Rough figures, taken from calculations and perturbed at random.

Evaluating the interface separation energy for hexagonal Mg(0001)/cubic VIr₃(111) with approximate r²SCAN+rVV10 gives about 2.86 J m-2.
The approximate hybrid DFT (HSE06) data give the (4+/2+) thermodynamic transition level below the conduction band edge for the Mg_Hf-S_O associate in m-HfO₂ (remark: Mg_Hf–S_O(+4) may not be converged) as about 4.20 eV.
The value we adopt for the approximate hybrid DFT (HSE06) binding energy of the complex (positive = bound) for (Mg_Ti–v_O)⁻ from Mg_Ti²⁻ + v_O⁺ of the Mg_Ti-v_O associate in rutile TiO₂ (remark: sensitive to the host's soft mode) is 0.30 eV.
The approximate r²SCAN+rVV10 prediction for the interface separation energy of tetragonal TiAl(110)/orthorhombic BaZnOS(010) (remark: this method failed a lab check: work of separation) is 1.00 J m-2.
For the energy of segregation per defect of the S-decorated Ru (112̄3) grain boundary (interstitial sites 1 and 2 occupied), approximate DFT (r2SCAN) yields about -2.20 eV.
Question: For the O_P-Hᵢ associate in zinc-blende GaP, what is the binding energy of the complex (positive = bound) for neutral defects in approximate hybrid DFT (HSE06)? Answer: 2.7 eV.
The approximate DFT (r2SCAN) functional places the impurity energy at the interface relative to the Ge interior for substitutional Se on Ge or Si sites at the Ge/Si₀.₂₅Ge₀.₇₅(001) interface (0.79×10¹⁴ per cm²) (remark: the alloy is an ordered stand-in) at about 0.0 eV.
